Estimates for ideal, clean interfaces

{"formula": "hexagonal Mo2GaC(10-10)/cubic TiW(100) [bcc (100)] interface", "xc": "ML-predicted r²SCAN+rVV10", "work of separation [J/m^2]": 4.24}
{"formula": "rhombohedral NaRhO2(0001)/hexagonal GaN(0001)B interface", "xc": "ML-predicted r²SCAN+rVV10", "work of separation [J/m^2]": 1.91}
{"formula": "cubic PbSe(100)/cubic ErNiSb(110) interface", "xc": "ML-predicted r²SCAN+rVV10", "work of separation [J/m^2]": 1.27}
{"formula": "rock salt-type KCl(110) with an Ag(111) overlayer", "xc": "ML-predicted r²SCAN+rVV10", "remark": "this method failed a lab check: a work of adhesion's change between two substrates", "work of separation [J/m^2]": 0.43}
{"formula": "tetragonal AlInP2(100) [zincblende (110)]/cubic SnTe(110) interface", "xc": "ML-predicted r²SCAN+rVV10", "work of separation [J/m^2]": 0.48}
{"formula": "cubic HfRu(110)/anti-ThCr2Si2-type La2BiO2(103) interface", "xc": "ML-predicted r²SCAN+rVV10", "work of separation [J/m^2]": 2.09}
{"formula": "Pm-3m Fe4N(100) on Cmcm NaAlF4(010)", "xc": "ML-predicted r²SCAN+rVV10", "remark": "this method failed a lab check: work of separation", "work of separation [J/m^2]": 0.4}
{"formula": "cubic BP(110)/tetragonal NaMgAs(001) interface", "xc": "ML-predicted r²SCAN+rVV10", "work of separation [J/m^2]": 0.51}